Surrogate-model predictions

formula & theory & remark & work of separation W_sep [J/m²] \\
\hline
Th(100) (Fm-3m)/MoTe₂(0001) (P6₃/mmc) junction & ML-estimated r2SCAN+rVV10 & this method failed a lab check: work of separation & 1.2 \\
R-3m Bi3Se4(0001) on I4/mmm La2O2Te(102) & ML-estimated r2SCAN+rVV10 & this method failed a lab check: work of separation & 0.4 \\
Pmmn Cu3Al(100) on P63/mmc AlTi4N3(0001) & ML-estimated r2SCAN+rVV10 & - & 4.3 \\
Ag(100) (Fm-3m)/YCu₅(10-10) (P6/mmm) junction & ML-estimated r2SCAN+rVV10 & - & 2.3 \\
Co₂Si(001) (Pnma)/HfH₂(101) (I4/mmm) junction & ML-estimated r2SCAN+rVV10 & - & 3 \\
V(100) (Im-3m)/Sr(10-11) (P6₃/mmc) junction & ML-estimated r2SCAN+rVV10 & - & 1.5 \\
Pm-3m YbIn(100) on Pnma HfSi(210) & ML-estimated r2SCAN+rVV10 & - & 2 \\
Ta₄N₅(100) (I4/m)/Nb₂Se(001) (C2/m) junction & ML-estimated r2SCAN+rVV10 & - & 1.7 \\
LuPd(111) (Pm-3m)/AlNbO₄(001) (C2/m) junction & ML-estimated r2SCAN+rVV10 & this method failed a lab check: work of separation & 1.4 \\
KTaO₃(110)–Pb(001) interface & ML-estimated r2SCAN+rVV10 & this method failed a lab check: a work of adhesion's change between two substrates & 0.4 \\
P6/mmm YSi2(11-20) on I41md TaAs(103) & ML-estimated r2SCAN+rVV10 & - & 1.6 \\
NdGa₂(10-11) (P6/mmm)/CsPbBr₃(110) (Pm-3m) junction & ML-estimated r2SCAN+rVV10 & this method failed a lab check: work of separation & 0.9 \\
Mo₃Si(100) (Pm-3n)/ScAlO₃(100) (Pnma) junction & ML-estimated r2SCAN+rVV10 & this method failed a lab check: work of separation & 1.8 \\
P213 PtAl(111) on Pm-3n V3Sn(111) & ML-estimated r2SCAN+rVV10 & - & 4.7 \\
ZrTe(10-11) (P-6m2)/Y₂Si₂O₇(010) (C2/m) junction & ML-estimated r2SCAN+rVV10 & this method failed a lab check: work of separation & 1.3 \\
Co₂MnAl(110) (Fm-3m)/ZrIr₃(100) (Pm-3m) junction & ML-estimated r2SCAN+rVV10 & - & 5.2 \\
Zn(10-10) (P6₃/mmc)/TiAl₃(101) (I4/mmm) junction & ML-estimated r2SCAN+rVV10 & - & 2.6 \\
Cd(0001) (P6₃/mmc)/YCuO₂(10-10) (P6₃/mmc) junction & ML-estimated r2SCAN+rVV10 & this method failed a lab check: work of separation & 0.7 \\
Fe₂B(001) (I4/mcm)/MoB(001) (I4₁/amd) junction & ML-estimated r2SCAN+rVV10 & - & 6.2 \\
Mo₃Ge(100) (Pm-3n)/Cu₂ZnSnS₄(100) (I-4) junction & ML-estimated r2SCAN+rVV10 & this method failed a lab check: work of separation & 2.5 \\
NbAs₂(20-1) (C2/m)/HfS₂(0001) (P-3m1) junction & ML-estimated r2SCAN+rVV10 & this method failed a lab check: work of separation & 0.4 \\
TaSe₃(001) (P2₁/m)/BaTiO₃(110) (P4mm) junction & ML-estimated r2SCAN+rVV10 & this method failed a lab check: work of separation & 0.6 \\
Ni₂Si(100) (Pnma)/HfSi(001) (Pnma) junction & ML-estimated r2SCAN+rVV10 & - & 4.2 \\
TaNi₂(001) (I4/mmm)/BaMg₂P₂(0001) (P-3m1) junction & ML-estimated r2SCAN+rVV10 & this method failed a lab check: work of separation & 2.2 \\
P6/mmm MgB2(0001) on Fm-3m Au(111) & ML-estimated r2SCAN+rVV10 & - & 2.8 \\
ScSb(100) (Fm-3m)/Na₄OI₂(001) (I4/mmm) junction & ML-estimated r2SCAN+rVV10 & this method failed a lab check: work of separation & 0.3 \\
Pa(101) (I4/mmm)/Ag₂BaGeS₄(110) (I-42m) junction & ML-estimated r2SCAN+rVV10 & this method failed a lab check: work of separation & 2.8 \\
SrPd₂(111) (Fd-3m)/AgCl(100) (Fm-3m) junction & ML-estimated r2SCAN+rVV10 & this method failed a lab check: work of separation & 1.5 \\
SrTiO₃(110) (Pm-3m)/HgF₂(110) (Fm-3m) junction & ML-estimated r2SCAN+rVV10 & - & 2.2 \\
Fm-3m NiSi2(110) on P2/c YTaO4(001) & ML-estimated r2SCAN+rVV10 & this method failed a lab check: work of separation & 0.7 \\
YGe₃(010) (Cmcm)/ErMg(110) (Pm-3m) junction & ML-estimated r2SCAN+rVV10 & - & 2.9 \\
BaF₂(111)–Cu(001) interface & ML-estimated r2SCAN+rVV10 & this method failed a lab check: a work of adhesion's change between two substrates & 0.5 \\